Values estimated by a neural network.

Compound; Space group; Theory; Conduction spin splitting [meV]
KIn2F7; Cmmm; ML-r2SCAN + spin-orbit coupling; 0.0
Ca2Ti11MoO18; Fd-3m; ML-r2SCAN + spin-orbit coupling; 0.0
SrLaAuTe3; P-1; ML-r2SCAN + spin-orbit coupling; 0.0
ordered ZrI0.5Br2.5; Amm2; ML-r2SCAN + spin-orbit coupling; 0.1
Ag3SbBr2F6; I-4m2; ML-r2SCAN + spin-orbit coupling; 0.0
HfThAl4P2O15; P1; ML-r2SCAN + spin-orbit coupling; 10.1
C7H9NO6S; P-1; ML-r2SCAN + spin-orbit coupling; 0.0
C8H6O6Cd; P-1; ML-r2SCAN + spin-orbit coupling; 0.0
Cs2CeNa2S4; C2/m; ML-r2SCAN + spin-orbit coupling; 0.0
C12H21NaN2Si; R3m; ML-r2SCAN + spin-orbit coupling; 0.0
SrGaAsO; P63mc; ML-r2SCAN + spin-orbit coupling; 0.1
LaGd2In3Cl18; C2; ML-r2SCAN + spin-orbit coupling; 1.7